ML-r2SCAN with HSE06 band edges gives Zr on Mg's site in Mg5O4S (space group Immm) (remark: further charges may be stable) an ε(+/0) − E_v of 4.34 eV.